Estimated by a model fitted to DFT

- Pm-3m YbPd(111) on R-3m CaGa2As2(10-14): ML-estimated r2SCAN+rVV10 (remark: this method failed a lab check: work of separation) work of separation per unit area 1.77 J m⁻²
- A15 Cr3Si(111)/hexagonal Mg(0001): ML-estimated r2SCAN+rVV10 work of separation per unit area 2.75 J m⁻²
- CsCl-type TiTc(111)/CrB-type TaB(010): ML-estimated r2SCAN+rVV10 work of separation per unit area 5.72 J m⁻²
- orthorhombic Y4C5(010)/monoclinic TaSe3(001): ML-estimated r2SCAN+rVV10 work of separation per unit area 1.97 J m⁻²
- Fm-3m ZrN(100) on Fm-3m LiBr(110): ML-estimated r2SCAN+rVV10 (remark: this method failed a lab check: work of separation) work of separation per unit area 0.58 J m⁻²
- MgCu2-type HfMo2(111)/tetragonal TiGa3(101): ML-estimated r2SCAN+rVV10 work of separation per unit area 4.34 J m⁻²
- α-Ti3AlC2(0001)/orthorhombic Y3Ge4(001): ML-estimated r2SCAN+rVV10 work of separation per unit area 3.36 J m⁻²
- Ca(111) on ZrO2(100) (polar orthorhombic hafnia type): ML-estimated r2SCAN+rVV10 (remark: this method failed a lab check: a work of adhesion's change between two substrates) interface separation energy 1.68 J m⁻²
- Pb(111) on zircon-type HfSiO4(100): ML-estimated r2SCAN+rVV10 (remark: this method failed a lab check: a work of adhesion's change between two substrates) interface separation energy 0.39 J m⁻²
- orthorhombic FeAl6(100)/tetragonal InGaSb2(112) [zincblende (110)]: ML-estimated r2SCAN+rVV10 (remark: this method failed a lab check: work of separation) work of separation per unit area 1.24 J m⁻²
- Fm-3m KI(110) on F-43m ZnSe(110): ML-estimated r2SCAN+rVV10 work of separation per unit area 0.26 J m⁻²
- I4/mmm TaNi2(001) on P63/mmc Ti3SiC2(10-12): ML-estimated r2SCAN+rVV10 work of separation per unit area 4.47 J m⁻²
- FeB-type TiB(001)/tetragonal Ti5Si4(001): ML-estimated r2SCAN+rVV10 work of separation per unit area 4.72 J m⁻²
- tetragonal Sn(100)/hexagonal perovskite Ba5Ta4O15(0001): ML-estimated r2SCAN+rVV10 (remark: this method failed a lab check: work of separation) work of separation per unit area 0.38 J m⁻²
- Zr(0001) on TiSi2(111) (C49 type): ML-estimated r2SCAN+rVV10 (remark: this method has passed no lab check, and failed one on pairs that react) interface separation energy 3.9 J m⁻²
- post-perovskite CaPtO3(110)/monoclinic In2Ge2O7(010): ML-estimated r2SCAN+rVV10 work of separation per unit area 1.59 J m⁻²